Machine-learning estimates (not calculations).

ML-r2SCAN meta-GGA gives Y3Ir3Mg (No. 63) a predicted bandgap energy of 0.0 eV.

ML-r2SCAN+rVV10 predicts that KNaTcBr6 (No. 163) has a predicted bandgap energy of 1.9 eV.

ML-r2SCAN meta-GGA predicts that HfZnAs2 (No. 58) has a predicted bandgap energy of 0.0 eV.

ML-r2SCAN meta-GGA gives Zr3Ru4P4 (No. 71) a predicted bandgap energy of 0.0 eV.